Note: every value here is a machine-learned estimate of the named method's result; none was calculated or measured. Some random noise has been added.

Our estimated r2SCAN+rVV10 estimate of the work of separation for a layer of TiN(001) on a substrate of MoSi2(001) (molybdenum disilicide structure) with 4.9 atoms of H per square nanometre sandwiched between them (remark: this method has passed no lab check, and failed one on pairs that react) is about 1.25 J/m2.
The estimated r2SCAN+rVV10 data give the film-substrate work of separation (including relaxation, with the impurity remaining on the surface where it is more stable) for the Pt(111)/RuO2(100) (rutile structure) boundary decorated with Cr at a coverage of 2/3 ML (remark: this method has passed no lab check, and failed one on pairs that react) as 3.01 J/m².
Our estimated r2SCAN+rVV10 estimate of the relaxed separation energy per unit area for Ta(110) deposited over an amount of Ti equivalent to 1/3 ML on tetragonal zirconia-type HfO2(101) (remark: this method failed a lab check: a work of adhesion's change between two substrates) is about 1.6 J/m².
The short answer is that the estimated r2SCAN relaxed separation energy per unit area for the Bi(0001)/molybdenum disilicide-type MoSi2(101) junction incorporating 9.7e14 atoms/cm² of Cl (remark: not checked against measurements) is about 0.1 J/m².
For Cu(111) on zircon-type HfSiO4(100) with a sheet density of 2.6e14 F atoms per cm² between them (remark: not checked against measurements), the relaxed separation work expected from estimated r2SCAN is 0.83 J/m².
We report the estimated r2SCAN+rVV10 work of separation (relaxed separated slabs minus the joined interface, per unit area, with the impurity on its preferred side) for the interface between Pd(001) and HfO2(111) (baddeleyite structure) containing Cl at an areal density of 5.1 nm^-2 (remark: this method failed a lab check: a work of adhesion's change between two substrates) as 0.47 J/m2.
This section concerns In(101) in contact with TiSi-ended Ti5Si3(0001) (Mn5Si3 structure) across an interface containing N at a dose of 9.1e14 cm^-2 (remark: this method has passed no lab check, and failed one on pairs that react), whose work of separation (relaxed, with the impurity staying on whichever surface gives the lower energy) in estimated r2SCAN+rVV10 is about 1.0 J/m².
Method: estimated r2SCAN+rVV10; property: relaxed separation work; structure: Ir(001) on anti-CdI2-type Nb2C(01-11) with an amount of B equivalent to 0.21 ML between them (remark: this method has passed no lab check, and failed one on pairs that react); value: 5.05 J/m2.
The predicted separation energy per unit area (after relaxation, impurity kept on the side that minimizes the energy) for the Ru(0001)-on-rock salt-type MgO(110) interface carrying O at 7.2 atoms per nm² (remark: this method failed a lab check: a work of adhesion's change between two substrates), using estimated r2SCAN+rVV10, is 1.25 J/m2.
The estimated r2SCAN+rVV10 functional places the relaxed film-substrate work of separation for Ce(001)/Zr-ended aluminium diboride-type ZrB2(0001) with C at a coverage of 0.40 ML between film and substrate (remark: this method has passed no lab check, and failed one on pairs that react) at 3.2 J/m².
When VSi-ended A15-type V3Si(001) covered first with B at an areal density of 2.8 nm^-2 and then with In(101) (remark: this method has passed no lab check, and failed one on pairs that react) is treated with estimated r2SCAN+rVV10, the relaxed work of separation is 2.2 J/m2.
We report the estimated r2SCAN+rVV10 relaxed separation work for V(110) on LaAlO3(11-20) (rhombohedral perovskite structure) with 7.4 S atoms per square nanometre trapped beneath the film (remark: this method failed a lab check: a work of adhesion's change between two substrates) as 1.0 J/m2.
Going by estimated r2SCAN+rVV10, the interfacial work of separation for the Au(001)/O-ended delafossite-type PtCoO2(0001) junction incorporating C at 13.4 atoms per nm² (remark: this method has passed no lab check, and failed one on pairs that react) should be 1.5 J/m².
The estimated r2SCAN functional places the impurity-modified work of separation for an interface holding 4.7e14 O atoms per square centimetre between Ag(111) and wolframite-type InTaO4(010) (remark: not checked against measurements) at 0.7 J/m2.
